Estimated by a model fitted to DFT

crystal & method & remark & work of separation [J/m²] \\
\hline
Fm-3m KF(100) on Pnma SrCO3(101) & ML-estimated r2SCAN+rVV10 & - & 0.5 \\
Cu$_{2}$GeTe$_{3}$ (101) covered by Ti (0001) & ML-estimated r2SCAN+rVV10 & - & 2.6 \\
MgSiAs$_{2}$ (100) covered by Zn$_{2}$SnO$_{4}$ (011) [spinel (111)] & ML-estimated r2SCAN+rVV10 & - & 2.7 \\
Ca$_{4}$As$_{2}$O (101) covered by NdSe (100) & ML-estimated r2SCAN+rVV10 & this method failed a lab check: work of separation & 0.9 \\
TiSi (110) covered by HfSi$_{2}$ (010) & ML-estimated r2SCAN+rVV10 & - & 3.1 \\
LaP (100) covered by YbHg (111) & ML-estimated r2SCAN+rVV10 & this method failed a lab check: work of separation & 1.3 \\
Ta$_{3}$Al$_{2}$C (100) covered by NbP (001) & ML-estimated r2SCAN+rVV10 & - & 4.3 \\
P63/mmc TaS2(0001) on Cmcm Ta3N5(110) & ML-estimated r2SCAN+rVV10 & this method failed a lab check: work of separation & 0.8 \\